Estimates for ideal, clean interfaces

Within ML-predicted r2SCAN+rVV10, the titanium monoselenide (10-10)/silicon (111) interface (remark: this method failed a lab check: work of separation) is found to have a work per unit area to separate the interface into two free surfaces of 1.55 J/m².

Within ML-predicted r2SCAN+rVV10, the Ag₂BaGeS₄ (110)/RbO (011) interface is found to have a work per unit area to separate the interface into two free surfaces of 0.55 J/m².

Within ML-predicted r2SCAN+rVV10, I41md NbAs(001) on I4mm BaSrTi2O6(110) [perovskite (100)] (remark: this method failed a lab check: work of separation) is found to have a work per unit area to separate the interface into two free surfaces of 2.57 J/m².

the Cu₃Al (001)/Y₅Si₃ (10-10) interface was studied in ML-predicted r2SCAN+rVV10, where its work per unit area to separate the interface into two free surfaces equals 2.82 J/m².

the zirconium monosilicide (001)/Ti₃AlN (111) interface was studied in ML-predicted r2SCAN+rVV10, where its work per unit area to separate the interface into two free surfaces equals 3.42 J/m².

tantalum (110) bonded to calcite-structured magnesium carbonate (10−14) was studied in ML-predicted r2SCAN+rVV10 (remark: this method failed a lab check: a work of adhesion's change between two substrates), where its reversible work per unit area to separate the interface into two free surfaces equals 0.72 J/m².

Within ML-predicted r2SCAN+rVV10, P4mm BaTiO3(110) on Pnma Sb2S3(100) is found to have a work per unit area to separate the interface into two free surfaces of 0.56 J/m².

Within ML-predicted r2SCAN+rVV10, ruthenium (0001) bonded to valentinite-structured antimony trioxide (100) (remark: this method failed a lab check: a work of adhesion's change between two substrates) is found to have a reversible work per unit area to separate the interface into two free surfaces of 0.84 J/m².

the tungsten monoboride (112)/Ir₃Ge₇ (100) interface was studied in ML-predicted r2SCAN+rVV10, where its work per unit area to separate the interface into two free surfaces equals 2.7 J/m².

the strontium orthotitanate (001)/praseodymium oxysulfide (01-11) interface was studied in ML-predicted r2SCAN+rVV10, where its work per unit area to separate the interface into two free surfaces equals 0.99 J/m².

Within ML-predicted r2SCAN+rVV10, Pnma NiGe(101) on P63/mmc Cr2AlC(10-10) is found to have a work per unit area to separate the interface into two free surfaces of 2.34 J/m².

the Ir₂Si (010)/zirconium trisulfide (001) interface was studied in ML-predicted r2SCAN+rVV10 (remark: this method failed a lab check: work of separation), where its work per unit area to separate the interface into two free surfaces equals 0.98 J/m².

Within ML-predicted r2SCAN+rVV10, the rhodium monotelluride (10-10)/magnesium (0001) interface is found to have a work per unit area to separate the interface into two free surfaces of 1.32 J/m².

the Mo₃Ge (110)/KErS₂ (0001) interface was studied in ML-predicted r2SCAN+rVV10 (remark: this method failed a lab check: work of separation), where its work per unit area to separate the interface into two free surfaces equals 0.5 J/m².

the trinickel phosphide (110)/NbIr (110) interface was studied in ML-predicted r2SCAN+rVV10, where its work per unit area to separate the interface into two free surfaces equals 4.02 J/m².

Within ML-predicted r2SCAN+rVV10, the FeAl₆ (111)/chromium aluminum carbide (0001) interface is found to have a work per unit area to separate the interface into two free surfaces of 4.44 J/m².

Within ML-predicted r2SCAN+rVV10, the TbZn (110)/tellurium (10-10) interface (remark: this method failed a lab check: work of separation) is found to have a work per unit area to separate the interface into two free surfaces of 2.25 J/m².

Within ML-predicted r2SCAN+rVV10, the iridium (111)/Ba₂ZrO₄ (110) interface (remark: this method failed a lab check: work of separation) is found to have a work per unit area to separate the interface into two free surfaces of 1.55 J/m².

Within ML-predicted r2SCAN+rVV10, gallium (010) bonded to δ-MoN-structured molybdenum mononitride (0001) (remark: this method has passed no lab check, and failed one on pairs that react) is found to have a reversible work per unit area to separate the interface into two free surfaces of 2.15 J/m².

Within ML-predicted r2SCAN+rVV10, the Rb₂Se₃ (110)/barium fluoride (111) interface is found to have a work per unit area to separate the interface into two free surfaces of 0.27 J/m².

the diiron boride (101)/TiPtGe (110) interface was studied in ML-predicted r2SCAN+rVV10 (remark: this method failed a lab check: work of separation), where its work per unit area to separate the interface into two free surfaces equals 3.8 J/m².

P63/mmc MnAs(10-10) on P42/mnm CrO2(110) was studied in ML-predicted r2SCAN+rVV10, where its work per unit area to separate the interface into two free surfaces equals 1.21 J/m².

Within ML-predicted r2SCAN+rVV10, the Ni₂In₃ (10-10)/manganese titanate (0001) interface (remark: this method failed a lab check: work of separation) is found to have a work per unit area to separate the interface into two free surfaces of 1.4 J/m².

Within ML-predicted r2SCAN+rVV10, the palladium monosilicide (111)/tantalum diboride (10-12) interface is found to have a work per unit area to separate the interface into two free surfaces of 3.48 J/m².